- Ga4 Ge6 Ir7 (No. 229): ML-r2SCAN meta-GGA elastic constant C12 134 GPa
- MnPtF6 (P-31c): ML-r²SCAN+U elastic constant C12 21 GPa
- Al1 Bi1 Mn2 S1 (No. 156): ML-r2SCAN meta-GGA elastic constant C12 33 GPa
- N3 Ta5 (No. 157): ML-r2SCAN meta-GGA elastic constant C12 196 GPa
- Ga1 Ru4 Y3 (No. 123): ML-r2SCAN meta-GGA elastic constant C12 95 GPa
- B3 Fe5 Mn1 (No. 38): ML-r2SCAN meta-GGA elastic constant C12 146 GPa
- Ge6 Te2 Y1 Zn2 (No. 121): ML-r2SCAN meta-GGA elastic constant C12 41 GPa
- PtCaAg (C2/m): ML-r2SCAN meta-GGA elastic constant C12 66 GPa
- Hf4 P1 S3 (No. 65): ML-r2SCAN meta-GGA elastic constant C12 66 GPa
- As4 Si1 Zn3 (No. 31): ML-r2SCAN meta-GGA elastic constant C12 54 GPa
- Eu4SiGe7Pd8 (R3m): ML-r2SCAN meta-GGA elastic constant C12 73 GPa
- Br1 Gd3 O8 Si2 (No. 15): ML-r2SCAN meta-GGA elastic constant C12 79 GPa
- Fe3 Ge4 Hf1 Ru7 Y2 (No. 187): ML-r2SCAN meta-GGA elastic constant C12 137 GPa
- TiV4CrS12 (P4/mmm): ML-r²SCAN+rVV10 elastic constant C12 31 GPa
- Sc14In2Au7N8 (Fmm2): ML-r2SCAN meta-GGA elastic constant C12 80 GPa
- CuC10Bi3H9Au2 (C2): ML-r²SCAN+rVV10 elastic constant C12 19 GPa
- Al2 Mn4 Y3 (No. 12): ML-r2SCAN meta-GGA elastic constant C12 37 GPa
- Ag1 Pd6 Ru1 (No. 123): ML-r2SCAN meta-GGA elastic constant C12 150 GPa
- Cu1 Mg15 Ni16 O32 (No. 139): ML-r²SCAN+U elastic constant C12 119 GPa
- C1 Co2 Ge2 Sc2 (No. 139): ML-r2SCAN meta-GGA elastic constant C12 78 GPa
- As2 Hf1 Ni1 (No. 129): ML-r2SCAN meta-GGA elastic constant C12 99 GPa
- Ca4 Pt3 Sb1 (No. 166): ML-r2SCAN meta-GGA elastic constant C12 53 GPa
- La2Mg4Ge3As (Pmmm): ML-r2SCAN meta-GGA elastic constant C12 40 GPa
- ordered Ca1.5Sr0.5Ni (No. 12): ML-r²SCAN+rVV10 elastic constant C12 15 GPa
- Co4 In1 Sn3 Sr2 (No. 115): ML-r2SCAN meta-GGA elastic constant C12 30 GPa
- Ca1 Ir1 Ni5 Tl2 (No. 189): ML-r2SCAN meta-GGA elastic constant C12 96 GPa
- Am2 O11 W4 (No. 15): ML-r2SCAN meta-GGA elastic constant C12 106 GPa
- Cu4 Ga1 Mg3 (No. 123): ML-r2SCAN meta-GGA elastic constant C12 39 GPa
- Bi5 S1 (No. 44): ML-r²SCAN+rVV10 elastic constant C12 26 GPa
- Al1 Co2 Hf1 Ni2 Pt4 (No. 186): ML-r2SCAN meta-GGA elastic constant C12 170 GPa
- Cu1 Ti1 Zn11 (No. 12): ML-r2SCAN meta-GGA elastic constant C12 67 GPa
- LaIrGe2Sn (I4mm): ML-r2SCAN meta-GGA elastic constant C12 70 GPa